Surrogate-model predictions

Q: What does ML-HSE06 give for a nearest-neighbor pair of a Cu_i interstitial and S in place of one O atom in bixbyite In2O3 (remark: shallow levels aren't counted)?
A: The location of ε(+4/+3) above the valence band edge is 0.79 eV.

Task: estimate the estimated HSE06 result for N(i) with charge 0 in Si (space group Fd-3m) (diamond-cubic).
Answer: activation energy for migration 1.18 eV